Estimates for ideal, clean interfaces

crystal	theory	remark	result
WC(101̄0) [P6̄m2]/Ta₂B(101) [I4/mcm] stack	estimated r2SCAN+rVV10	-	work per unit area to separate the interface into two free surfaces 4.92 J/m2
La₂O₃(011̄1) [P3̄m1]/RbYS₂(0001) [R3̄m] stack	estimated r2SCAN+rVV10	-	work per unit area to separate the interface into two free surfaces 0.19 J/m2
Au(100) [Fm3̄m]/Pd₇Se₄(010) [P2₁2₁2] stack	estimated r2SCAN+rVV10	-	work per unit area to separate the interface into two free surfaces 2.08 J/m2
Ba₄As₂O(001) [I4/mmm]/ZnGeP₂(110) [I4̄2d] stack	estimated r2SCAN+rVV10	-	work per unit area to separate the interface into two free surfaces 1.06 J/m2
LaPt₂(111) [Fd3̄m]/BaMg₂Sb₂(0001) [P3̄m1] stack	estimated r2SCAN+rVV10	this method failed a lab check: work of separation	work per unit area to separate the interface into two free surfaces 1.61 J/m2
CoAl(110)/Mo₂N(001) (anti-anatase structure) interface	estimated r2SCAN+rVV10	this method has passed no lab check, and failed one on pairs that react	reversible work per unit area to separate the interface into two free surfaces 3.49 J/m2
SrPd₂(100) [Fd3̄m]/SrSnO₃(010) [Pnma] stack	estimated r2SCAN+rVV10	this method failed a lab check: work of separation	work per unit area to separate the interface into two free surfaces 2.09 J/m2
Cr₅B₃(001) [I4/mcm]/CoSi₂(110) [Fm3̄m] stack	estimated r2SCAN+rVV10	-	work per unit area to separate the interface into two free surfaces 5.04 J/m2
Ba₃SnO(110) [Pm3̄m]/PrN(100) [Fm3̄m] stack	estimated r2SCAN+rVV10	this method failed a lab check: work of separation	work per unit area to separate the interface into two free surfaces 0.52 J/m2
Ta₃B₂(110) [P4/mbm]/Na₂S(110) [Fm3̄m] stack	estimated r2SCAN+rVV10	this method failed a lab check: work of separation	work per unit area to separate the interface into two free surfaces 1.46 J/m2
Pm-3m BaSnO3(110) on P4/nmm LaOF(100)	estimated r2SCAN+rVV10	-	work per unit area to separate the interface into two free surfaces 1.78 J/m2
Ta₂N(0001) [P3̄1m]/CoSn₂(110) [I4/mcm] stack	estimated r2SCAN+rVV10	-	work per unit area to separate the interface into two free surfaces 3.9 J/m2
W(100) [Pm3̄n]/Ta₅N₆(101̄0) [P6₃/mcm] stack	estimated r2SCAN+rVV10	-	work per unit area to separate the interface into two free surfaces 5.4 J/m2
TbHg(110) [Pm3̄m]/NdCd(110) [Pm3̄m] stack	estimated r2SCAN+rVV10	-	work per unit area to separate the interface into two free surfaces 2.3 J/m2
Fm-3m Co2FeAl(110) on P-3m1 Ta2C(01-11)	estimated r2SCAN+rVV10	-	work per unit area to separate the interface into two free surfaces 3.91 J/m2
NbSi₂(101̄0) [P6₂22]/Ni(100) [Fm3̄m] stack	estimated r2SCAN+rVV10	-	work per unit area to separate the interface into two free surfaces 4.5 J/m2
CsPbBr₃(010) [Pnma]/CsAgO(110) [I4/m] stack	estimated r2SCAN+rVV10	-	work per unit area to separate the interface into two free surfaces 0.53 J/m2
Ir₄Si₅(001) [P2₁/m]/Ag₃Sn(021) [Pmmn] stack	estimated r2SCAN+rVV10	-	work per unit area to separate the interface into two free surfaces 2.07 J/m2
TiSi₂(001) [Fddd]/CuAl₂(110) [I4/mcm] stack	estimated r2SCAN+rVV10	-	work per unit area to separate the interface into two free surfaces 3.05 J/m2
Co₂MnSi(110) [Fm3̄m]/KMgF₃(110) [Pm3̄m] stack	estimated r2SCAN+rVV10	this method failed a lab check: work of separation	work per unit area to separate the interface into two free surfaces 0.64 J/m2
Ag(100) [Fm3̄m]/CrSb(101̄0) [P6₃/mmc] stack	estimated r2SCAN+rVV10	-	work per unit area to separate the interface into two free surfaces 1.45 J/m2
CsH(100) [Fm3̄m]/CsPbCl₃(100) [Pm3̄m] stack	estimated r2SCAN+rVV10	-	work per unit area to separate the interface into two free surfaces 0.4 J/m2
Fm-3m Rb2S(110) on Pnma GdAlO3(001)	estimated r2SCAN+rVV10	-	work per unit area to separate the interface into two free surfaces 0.76 J/m2
P4/nmm LiOH(001) on Pnnm FeP2(001)	estimated r2SCAN+rVV10	-	work per unit area to separate the interface into two free surfaces 0.47 J/m2
RuAl(110) [Pm3̄m]/SiC(100) [F4̄3m] stack	estimated r2SCAN+rVV10	this method failed a lab check: work of separation	work per unit area to separate the interface into two free surfaces 5.52 J/m2
NiSi₂(111) [Fm3̄m]/Ag₂SO₄(001) [Fddd] stack	estimated r2SCAN+rVV10	this method failed a lab check: work of separation	work per unit area to separate the interface into two free surfaces 1.37 J/m2
CuSe₂(001) [Pnnm]/Ti₃O(0001) [P3̄1c] stack	estimated r2SCAN+rVV10	-	work per unit area to separate the interface into two free surfaces 4.18 J/m2
I41/amd MoB(001) on Cmcm HfGe2(021)	estimated r2SCAN+rVV10	-	work per unit area to separate the interface into two free surfaces 2.47 J/m2
ZrPtGe(001) [Pnma]/Bi₂O₂Te(101) [I4/mmm] stack	estimated r2SCAN+rVV10	this method failed a lab check: work of separation	work per unit area to separate the interface into two free surfaces 1.63 J/m2
ZnSe(110) [F4̄3m]/PbTiO₃(100) [Pm3̄m] stack	estimated r2SCAN+rVV10	-	work per unit area to separate the interface into two free surfaces 0.66 J/m2
Au(100) [Fm3̄m]/PdSi(101) [Pnma] stack	estimated r2SCAN+rVV10	-	work per unit area to separate the interface into two free surfaces 2.49 J/m2
Mg(0001)/TiSi₂(111) (C49 structure) interface	estimated r2SCAN+rVV10	this method has passed no lab check, and failed one on pairs that react	reversible work per unit area to separate the interface into two free surfaces 1.64 J/m2